Estimated by a model fitted to DFT

Y₂C(0001)/NbTe₄(110) stack by ML-predicted r²SCAN+rVV10 => work per unit area to separate the interface into two free surfaces 2.3 J/m2
Pm-3m Cu3Au(111) on P63/mmc Re(0001) by ML-predicted r²SCAN+rVV10 => work per unit area to separate the interface into two free surfaces 4.2 J/m2
WTe₂(001)/RhTe(101̄0) stack by ML-predicted r²SCAN+rVV10 => work per unit area to separate the interface into two free surfaces 0.3 J/m2
Bi₂Ir₂O₇(100)/Rb₂PbCl₆(100) stack by ML-predicted r²SCAN+rVV10 (remark: this method failed a lab check: work of separation) => work per unit area to separate the interface into two free surfaces 0.8 J/m2
cubic CuI(110)/CdSnAs₂(110) stack by ML-predicted r²SCAN+rVV10 => work per unit area to separate the interface into two free surfaces 0.8 J/m2
Im-3m Na(110) on Pmn21 WTe2(001) by ML-predicted r²SCAN+rVV10 => work per unit area to separate the interface into two free surfaces 0.7 J/m2
ScAl₃(110)/SiSe₂(110) stack by ML-predicted r²SCAN+rVV10 (remark: this method failed a lab check: work of separation) => work per unit area to separate the interface into two free surfaces 0.7 J/m2
WSe₂(0001)/K₃P(0001) stack by ML-predicted r²SCAN+rVV10 => work per unit area to separate the interface into two free surfaces 0.4 J/m2
Hf₃Al₃C₅(0001)/Au(100) stack by ML-predicted r²SCAN+rVV10 => work per unit area to separate the interface into two free surfaces 3.3 J/m2
TaSb₂(001)/rhombohedral Ga₂O₃(101̄1) stack by ML-predicted r²SCAN+rVV10 (remark: this method failed a lab check: work of separation) => work per unit area to separate the interface into two free surfaces 2.3 J/m2
TaB(001)/TiSb₂(101) stack by ML-predicted r²SCAN+rVV10 => work per unit area to separate the interface into two free surfaces 3 J/m2
CrB₄(101)/Co₂MnGe(110) stack by ML-predicted r²SCAN+rVV10 => work per unit area to separate the interface into two free surfaces 3.8 J/m2
F-43m BeTe(110) on R-3c AlF3(10-14) by ML-predicted r²SCAN+rVV10 => work per unit area to separate the interface into two free surfaces 0.8 J/m2
GdScO₃(001)/CaZrO₃(001) stack by ML-predicted r²SCAN+rVV10 => work per unit area to separate the interface into two free surfaces 3.2 J/m2
ZnFe₂O₄(100)/SrO(100) stack by ML-predicted r²SCAN+rVV10 => work per unit area to separate the interface into two free surfaces 1.3 J/m2
Sb(0001) on Ta2B(101) (CuAl2 structure) by ML-predicted r²SCAN+rVV10 (remark: this method has passed no lab check, and failed one on pairs that react) => reversible work per unit area to separate the interface into two free surfaces 2.4 J/m2
TbAs(100)/Ta(110) stack by ML-predicted r²SCAN+rVV10 => work per unit area to separate the interface into two free surfaces 2.6 J/m2
V₃B₂(100)/Cu(111) stack by ML-predicted r²SCAN+rVV10 => work per unit area to separate the interface into two free surfaces 4.1 J/m2
TiH₂(101)/Nb₃Au(110) stack by ML-predicted r²SCAN+rVV10 => work per unit area to separate the interface into two free surfaces 3.3 J/m2
YZn(111)/Sn₂S₃(001) stack by ML-predicted r²SCAN+rVV10 (remark: this method failed a lab check: work of separation) => work per unit area to separate the interface into two free surfaces 3.6 J/m2
AgMg(110) coating on LaAlO₃(101̄4) by ML-predicted r²SCAN+rVV10 (remark: this method failed a lab check: a work of adhesion's change between two substrates) => reversible work per unit area to separate the interface into two free surfaces 1.3 J/m2
RuAl(110)/LaMg₂(111) stack by ML-predicted r²SCAN+rVV10 => work per unit area to separate the interface into two free surfaces 3 J/m2
R-3c Al2O3(0001) on R-3m Bi2Te2S(0001) by ML-predicted r²SCAN+rVV10 => work per unit area to separate the interface into two free surfaces 0.4 J/m2
C2/c Cu6Sn5(100) on Pca21 ZrO2(110) by ML-predicted r²SCAN+rVV10 (remark: this method failed a lab check: work of separation) => work per unit area to separate the interface into two free surfaces 1 J/m2
Zr₂InN(0001)/CdF₂(111) stack by ML-predicted r²SCAN+rVV10 (remark: this method failed a lab check: work of separation) => work per unit area to separate the interface into two free surfaces 2.6 J/m2
Cu₂ZnSiTe₄(001)/Te(101̄0) stack by ML-predicted r²SCAN+rVV10 => work per unit area to separate the interface into two free surfaces 0.4 J/m2
CoSi(100)/Ag(100) stack by ML-predicted r²SCAN+rVV10 => work per unit area to separate the interface into two free surfaces 2.2 J/m2
Fm-3m Cu(111) on Fm-3m CaO(100) by ML-predicted r²SCAN+rVV10 (remark: this method failed a lab check: work of separation) => work per unit area to separate the interface into two free surfaces 0.8 J/m2
Cu₂GeTe₃(121)/rhombohedral MoS₂(0001) stack by ML-predicted r²SCAN+rVV10 (remark: this method failed a lab check: work of separation) => work per unit area to separate the interface into two free surfaces 0.2 J/m2
P63/mmc Ti(10-11) on P4bm Ba2TiSi2O8(100) by ML-predicted r²SCAN+rVV10 (remark: this method failed a lab check: work of separation) => work per unit area to separate the interface into two free surfaces 1.5 J/m2
CuAu(101)/NiO(100) stack by ML-predicted r²SCAN+rVV10 (remark: this method failed a lab check: work of separation) => work per unit area to separate the interface into two free surfaces 1.3 J/m2
Ag₂F(011̄1)/BaNiF₆(112̄0) stack by ML-predicted r²SCAN+rVV10 (remark: this method failed a lab check: work of separation) => work per unit area to separate the interface into two free surfaces 1 J/m2